Machine-learning estimates, not calculations

Crystal; Functional; Remark; Ideal work of separation (W_sep) [J m⁻²]
HoTl(111) [Pm-3m] deposited on Cr3C(010) [Pnma]; estimated r2SCAN+rVV10; -; 3.6
CoGe(100) [C2/m] deposited on KBrO3(11-20) [R3m]; estimated r2SCAN+rVV10; this method failed a lab check: work of separation; 1.4
CdTe(110) [F-43m] deposited on K2PdCl6(100) [Fm-3m]; estimated r2SCAN+rVV10; -; 0.3
Fm-3m Co(110) on P63/mmc Nb2GaC(0001); estimated r2SCAN+rVV10; -; 4.7
ScAl3(110) [Pm-3m] deposited on TaC(100) [Fm-3m]; estimated r2SCAN+rVV10; -; 1.9
V3B2(110) [P4/mbm] deposited on Au(100) [Fm-3m]; estimated r2SCAN+rVV10; -; 4.4
Fm-3m PbF2(111) on Fm-3m GeTe(100); estimated r2SCAN+rVV10; -; 0.4
InNbO4(11-1) [P2/c] deposited on ZnS(10-10) [P6_3mc] [4H polytype]; estimated r2SCAN+rVV10; -; 0.8